Surrogate-model predictions (not first-principles results)

ML-r2SCAN+rVV10 run on P-6m2 WC(10-10)/P2/c ZnWO4(110) interface (remark: this method failed a lab check) finished: work of separation (WoS) = 0.9 J/m^2
ML-r2SCAN+rVV10 run on Pbcn Rh2S3(001)/P2/c YTaO4(010) interface (remark: this method failed a lab check) finished: work of separation (WoS) = 0.7 J/m^2
ML-r2SCAN+rVV10 run on Fm-3m KCl(110) on P-4m2 InGaSb2(100) [zincblende (110)] (remark: this method failed a lab check) finished: work of separation (WoS) = 0.4 J/m^2
ML-r2SCAN+rVV10 run on Fm-3m Au(110)/R-3m LiHF2(01-12) interface (remark: this method failed a lab check) finished: work of separation (WoS) = 0.3 J/m^2
ML-r2SCAN+rVV10 run on Pm-3m HfIr3(110)/Pm-3m FeCo(110) interface (remark: this method failed a lab check) finished: work of separation (WoS) = 5.1 J/m^2
ML-r2SCAN+rVV10 run on I4/mcm Zr2Si(211)/P2_1/c Co2Al9(001) interface (remark: this method failed a lab check) finished: work of separation (WoS) = 3.3 J/m^2
ML-r2SCAN+rVV10 run on Fm-3m CeO2(110)/Pnma GdScO3(100) interface (remark: this method failed a lab check) finished: work of separation (WoS) = 1.6 J/m^2
ML-r2SCAN+rVV10 run on Fm-3m Xe(111)/Fm-3m LaSe(100) interface (remark: this method failed a lab check) finished: work of separation (WoS) = 0.2 J/m^2
ML-r2SCAN+rVV10 run on R-3m Ba3V2O8(0001)/Pa-3 RuTe2(110) interface (remark: this method failed a lab check) finished: work of separation (WoS) = 0.3 J/m^2
ML-r2SCAN+rVV10 run on P6/mmm TaB2(10-12)/I-42m Ga2HgGeTe4(110) interface (remark: this method failed a lab check) finished: work of separation (WoS) = 2.1 J/m^2
ML-r2SCAN+rVV10 run on P6_3/mmc Mo2GaC(10-12)/I-42d CuInS2(110) interface (remark: this method failed a lab check) finished: work of separation (WoS) = 2.1 J/m^2
ML-r2SCAN+rVV10 run on Pm-3m FeRh(110)/C2/m CuAl(001) interface (remark: this method failed a lab check) finished: work of separation (WoS) = 3.6 J/m^2
ML-r2SCAN+rVV10 run on I4/mmm CaO2(001)/Fm-3m MgO(100) interface (remark: this method failed a lab check) finished: work of separation (WoS) = 0.5 J/m^2
ML-r2SCAN+rVV10 run on P63/mmc Ti(0001) on Fm-3m BaTe(100) (remark: this method failed a lab check) finished: work of separation (WoS) = 1.3 J/m^2
ML-r2SCAN+rVV10 run on Fm-3m NaBr(100)/Cmc2_1 Bi2SiO5(100) interface (remark: this method failed a lab check) finished: work of separation (WoS) = 0.7 J/m^2
ML-r2SCAN+rVV10 run on C2/c VS4(11-1) on P63/mcm Hf5Al3N(10-10) (remark: this method failed a lab check) finished: work of separation (WoS) = 2.6 J/m^2
ML-r2SCAN+rVV10 run on Pnma Nb2C(100) on Fm-3m ZrO2(110) (remark: this method failed a lab check) finished: work of separation (WoS) = 2.5 J/m^2
ML-r2SCAN+rVV10 run on F-43m CdSe(110)/I-42m Cu2HgSiTe4(110) interface (remark: this method failed a lab check) finished: work of separation (WoS) = 0.5 J/m^2
ML-r2SCAN+rVV10 run on P4/mmm Sr2Nb5O9(001)/P6_3/mmc WSe2(0001) interface (remark: this method failed a lab check) finished: work of separation (WoS) = 0.8 J/m^2
ML-r2SCAN+rVV10 run on P4_2/mnm RuO2(110)/Pnma SrHfO3(010) interface (remark: this method failed a lab check) finished: work of separation (WoS) = 1.7 J/m^2
ML-r2SCAN+rVV10 run on P6/mmm ScB2(10-11) on Fd-3m Ge(100) (remark: this method failed a lab check) finished: work of separation (WoS) = 2.2 J/m^2
ML-r2SCAN+rVV10 run on P4_2/mnm MnF2(100)/Fm-3m TiN(100) interface (remark: this method failed a lab check) finished: work of separation (WoS) = 1.2 J/m^2
ML-r2SCAN+rVV10 run on Im-3m K(110)/Pmc2_1 ScAlN2(110) [wurtzite (10-10)] interface (remark: this method failed a lab check) finished: work of separation (WoS) = 0.6 J/m^2
ML-r2SCAN+rVV10 run on R-3m Al4C3(0001)/Fm-3m BaS(100) interface, fit 2 (remark: this method failed a lab check) finished: work of separation (WoS) = 0.5 J/m^2